Estimates, from a fitted model

# ML-estimated effective mass [m_e]; ML-estimated enthalpy of formation ΔH_f [eV/atom]; ML-estimated band gap [electron volts]
Cd1.4355Sr0.0145In1.1Sn0.45O4 0.200 -1.69 2.91
barium arsenide 0.423 -1.24 0.85
AgGdO2 0.67 -2.42 3.64
Cd1.15In1.7Sn0.1485Ru0.0015O4 0.217 -1.72 3.15
Mg0.058Cd1.392In1.1Sn0.45O4 0.200 -1.72 2.95
Ba2Sn 0.262 -0.68 0.66
dimagnesium carbide 0.297 -0.06 1.62
GaAs0.86P0.14 0.062 -0.44 1.57